Machine-learning estimates, not calculations

{"compound": "MgPd(110) on InSb(100)", "method": "ML-r2SCAN+rVV10", "remark": "this method failed a lab check: work of separation", "work of separation W_sep [J/m²]": 1.42}
{"compound": "Y2Si2O7(111) covered by Fe(110)", "method": "ML-r2SCAN+rVV10", "remark": "this method failed a lab check: a work of adhesion's change between two substrates", "work of separation W_sep [J/m²]": 1.1}